Machine-learning estimates, not calculations

P63/mmc Mo2GaC(10-10) on I41md NbP(101); surrogate r2SCAN+rVV10; W$_{sep}$ 2.43 J m⁻²
Fm-3m Au(100) on P-4m2 InGaP2(001) [zincblende (100)]; surrogate r2SCAN+rVV10 (remark: this method failed a lab check: work of separation); W$_{sep}$ 1.45 J m⁻²
tetragonal Zr$_3$Si(100) deposited on tetragonal zirconium dihydride (101); surrogate r2SCAN+rVV10; W$_{sep}$ 2.61 J m⁻²
orthorhombic Ti$_6$Ge$_5$(010) deposited on tetragonal Y$_2$BiO$_2$(001); surrogate r2SCAN+rVV10; W$_{sep}$ 2.48 J m⁻²
cubic rubidium bromide (110) deposited on rhombohedral scandium borate (10-11); surrogate r2SCAN+rVV10; W$_{sep}$ 0.46 J m⁻²
tetragonal indium(101) deposited on cubic Co$_2$FeAl(110); surrogate r2SCAN+rVV10; W$_{sep}$ 2.15 J m⁻²
hexagonal hafnium(10-11) deposited on orthorhombic Cu$_3$Sn(100); surrogate r2SCAN+rVV10; W$_{sep}$ 3.32 J m⁻²
orthorhombic cobalt digermanide (110) deposited on cubic zinc selenide (110); surrogate r2SCAN+rVV10 (remark: this method failed a lab check: work of separation); W$_{sep}$ 0.85 J m⁻²
orthorhombic red lead (100) deposited on orthorhombic Sr$_3$GeO(001); surrogate r2SCAN+rVV10; W$_{sep}$ 1.72 J m⁻²
tetragonal zirconium dihydride (101) deposited on cubic lanthanum monoselenide (100); surrogate r2SCAN+rVV10; W$_{sep}$ 1.1 J m⁻²
tetragonal molybdenum disilicide (101) deposited on cubic cadmium sulfide (100); surrogate r2SCAN+rVV10 (remark: this method failed a lab check: work of separation); W$_{sep}$ 1.91 J m⁻²
orthorhombic barium titanate (010) deposited on monoclinic hafnium trisulfide (001); surrogate r2SCAN+rVV10; W$_{sep}$ 0.4 J m⁻²
P2/c GdTaO4(11-1) on F-43m LiZnN(100); surrogate r2SCAN+rVV10; W$_{sep}$ 1.16 J m⁻²
hexagonal Zr$_5$Al$_3$C(0001) deposited on cubic strontium fluoride (111); surrogate r2SCAN+rVV10 (remark: this method failed a lab check: work of separation); W$_{sep}$ 0.84 J m⁻²
cubic VRh$_3$(111) deposited on orthorhombic aluminum tetraoxycarbide (110); surrogate r2SCAN+rVV10 (remark: this method failed a lab check: work of separation); W$_{sep}$ 1.34 J m⁻²
hexagonal BaAg$_5$(0001) deposited on tetragonal Pd$_4$Se(100); surrogate r2SCAN+rVV10; W$_{sep}$ 2.86 J m⁻²
orthorhombic Fe$_3$Al$_2$Si$_4$(001) deposited on orthorhombic zinc monoantimonide (010); surrogate r2SCAN+rVV10 (remark: this method failed a lab check: work of separation); W$_{sep}$ 1.85 J m⁻²
cubic tantalum carbide (100) deposited on cubic chromium nitride (100); surrogate r2SCAN+rVV10 (remark: this method failed a lab check: work of separation); W$_{sep}$ 1.39 J m⁻²
orthorhombic CaPtO$_3$(110) deposited on orthorhombic neodymium gallate (100); surrogate r2SCAN+rVV10; W$_{sep}$ 3.15 J m⁻²
tetragonal Ta$_2$Se(001) deposited on cubic magnesium ditelluride (100); surrogate r2SCAN+rVV10 (remark: this method failed a lab check: work of separation); W$_{sep}$ 0.3 J m⁻²
trigonal SrGeTeO$_6$(0001) deposited on rhombohedral MgPdF$_6$(0001); surrogate r2SCAN+rVV10; W$_{sep}$ 1.97 J m⁻²
I41md NbAs(101) on R-3m HgIn(10-14); surrogate r2SCAN+rVV10; W$_{sep}$ 1.81 J m⁻²
cubic PaAs(100) deposited on cubic palladium(110); surrogate r2SCAN+rVV10; W$_{sep}$ 4.05 J m⁻²
Pm-3m HfRu(100) on P4mm BaTiO3(110); surrogate r2SCAN+rVV10 (remark: this method failed a lab check: work of separation); W$_{sep}$ 2.53 J m⁻²